Ni-Bi amorphous alloy (12 at.% Bi, balance Ni) / ML-r2SCAN meta-GGA (remark: a learned potential made the glass) / formation energy: 0.18 eV/atom
amorphous Si68Y25Ni7 oxynitride with 20% N / ML-r²SCAN+rVV10 (remark: a learned potential made the glass) / formation energy: -2.74 eV/atom
a-Te-Ge-Se (11 at.% Ge and 11 at.% Se, balance Te) / ML-r²SCAN+rVV10 (remark: a learned potential made the glass) / formation energy: 0.08 eV/atom
a-Se-Te-Ge (13 at.% Te and 5 at.% Ge, balance Se) / ML-r²SCAN+rVV10 (remark: a learned potential made the glass) / formation energy: 0.06 eV/atom
a-Fe-B-N (20 at.% B and 13 at.% N, balance Fe) / ML-r2SCAN meta-GGA (remark: a learned potential made the glass) / formation energy: 0.01 eV/atom
amorphous Ge35As17Te45S3 / ML-r²SCAN+rVV10 (remark: a learned potential made the glass) / formation energy: 0.06 eV/atom
amorphous hafnium zirconium lanthanum aluminum oxide (Zr/(Hf+Zr+La+Al) = 0.36, La/(Hf+Zr+La+Al) = 0.08, Al/(Hf+Zr+La+Al) = 0.05) / ML-r²SCAN+rVV10 (remark: a learned potential made the glass) / formation energy: -3.70 eV/atom
amorphous Ge17Bi25Sb58 / ML-r²SCAN+rVV10 (remark: a learned potential made the glass) / formation energy: 0.10 eV/atom
Ti-Ta-W-Si amorphous alloy (22 at.% Ta, 17 at.% W and 7 at.% Si, balance Ti) / ML-r2SCAN meta-GGA (remark: a learned potential made the glass) / formation energy: 0.05 eV/atom
a-Te-S-Ge (38 at.% S and 22 at.% Ge, balance Te) / ML-r²SCAN+rVV10 (remark: a learned potential made the glass) / formation energy: -0.10 eV/atom
amorphous silicon hafnium aluminum oxide (Hf/(Si+Hf+Al) = 0.31, Al/(Si+Hf+Al) = 0.11) / ML-r²SCAN+rVV10 (remark: a learned potential made the glass) / formation energy: -3.18 eV/atom
a-SiBON (20.5 at.% Si, 19.7 at.% B, 38.9 at.% O and 21 at.% N) / ML-r²SCAN+rVV10 (remark: a learned potential made the glass) / formation energy: -2.05 eV/atom
amorphous lanthanum hafnium oxide (La0.93Hf0.07O1.535) / ML-r²SCAN+rVV10 (remark: a learned potential made the glass) / formation energy: -3.68 eV/atom
a-Si0.475C0.525:H (41 at.% H, 2.169 g/cc) / ML-r²SCAN+rVV10 (remark: a learned potential made the glass) / formation energy: 0.01 eV/atom
a-AlHfON (28.4 at.% Al, 15.3 at.% Hf, 22.5 at.% O and 33.8 at.% N) / ML-r²SCAN+rVV10 (remark: a learned potential made the glass) / formation energy: -2.20 eV/atom
amorphous Co46Fe27Hf15B12 / ML-r2SCAN meta-GGA (remark: a learned potential made the glass) / formation energy: -0.05 eV/atom
amorphous Ti81Ta19 oxynitride with 62% N / ML-r²SCAN+rVV10 (remark: a learned potential made the glass) / formation energy: -2.12 eV/atom
a-Co-Nb-N (15 at.% Nb and 8 at.% N, balance Co) / ML-r2SCAN meta-GGA (remark: a learned potential made the glass) / formation energy: 0.05 eV/atom
a-SiBON (27.1 at.% Si, 10 at.% B, 50.3 at.% O and 12.6 at.% N) / ML-r²SCAN+rVV10 (remark: a learned potential made the glass) / formation energy: -2.42 eV/atom
Cu-B-Zr-Ga amorphous alloy (20 at.% B, 17 at.% Zr and 15 at.% Ga, balance Cu) / ML-r2SCAN meta-GGA (remark: a learned potential made the glass) / formation energy: -0.15 eV/atom
a-SiYCaON (22.2 at.% Si, 14.4 at.% Y, 4.5 at.% Ca, 36 at.% O and 23 at.% N) / ML-r²SCAN+rVV10 (remark: a learned potential made the glass) / formation energy: -2.59 eV/atom
amorphous As48B43Zr9 oxynitride with 43% N / ML-r²SCAN+rVV10 (remark: a learned potential made the glass) / formation energy: -1.48 eV/atom
amorphous gallium titanium oxide (Ti/(Ga+Ti) = 0.32) / ML-r²SCAN+rVV10 (remark: a learned potential made the glass) / formation energy: -2.47 eV/atom
amorphous tantalum germanium oxide (Ge/(Ta+Ge) = 0.44) / ML-r²SCAN+rVV10 (remark: a learned potential made the glass) / formation energy: -2.49 eV/atom